These notes report only estimates from a machine-learned model of what the named methods would give, not calculations or measurements. Some random noise has been added.

This section concerns interstitial Sc at an interface site in the Lu3Si5/Ge(001) stack (remark: an idealized interface), whose best-site segregation energy (interface minus semiconductor interior) in surrogate r2SCAN is -2.7 eV.
Our surrogate r2SCAN estimate of the interfacial segregation energy for one Au atom in an interstitial position at the boundary between SiGe(001) and a film of ScSi (remark: an idealized interface) is about -2.68 eV.
With exchange and correlation described by surrogate r2SCAN, the interfacial segregation energy for S substituting for Si in the interfacial region of C49-TiSi2 (C49)/SiGe(001) (remark: an idealized interface) is -3.7 eV.
Based on surrogate r2SCAN, the dopant segregation energy (best interface site relative to the semiconductor interior, negative if the interface is preferred) for substitutional Se on the Si site located at the SiGe(110)/RhSi (FeSi type) boundary (remark: an idealized interface) is estimated at -1.9 eV.
In surrogate r2SCAN, the dopant segregation energy associated with the PdCu3/Si(110) heterointerface hosting interstitial Co (remark: an idealized interface) is -2.0 eV.
Applied to interstitial Au at the interface of Si(001) with an overlayer of amorphous CaO (remark: an idealized interface; a learned potential made the glass), surrogate r2SCAN gives the bulk-to-interface transfer energy (dopant energy at the best interface site minus that in the semiconductor) as -1.1 eV.
Applied to an interstitial Pt atom at the boundary between Si(001) and a film of RhSi (FeSi type) (remark: an idealized interface), surrogate r2SCAN gives the bulk-to-interface transfer energy (dopant energy at the best interface site minus that in the semiconductor) as -2.3 eV.
